Machine-learning estimates, not calculations

| formula | symmetry | system | theory | migration barrier [eV] |
|---|---|---|---|---|
| zinc sulphide (ZnS) | F4̄3m, no. 216 | diffusion of Zn-site Ni via Zn vacancies, zinc-blende, triply negative | estimated r2SCAN meta-GGA | 1.22 |